Neural-network predictions for real and hypothetical materials

According to ML-r2SCAN meta-GGA, BiHo4S2 (space group No. 63) has a plasma frequency of 2.31 eV.

According to ML-HSE06 + spin-orbit coupling, the Si1−xGex (x = 0.21875)/AlAs1−xPx (x = 0.0625) heterojunction, pseudomorphic on InSb(001) (remark: this method failed a lab check) has a hole barrier from the first layer into the second of 0.54 eV.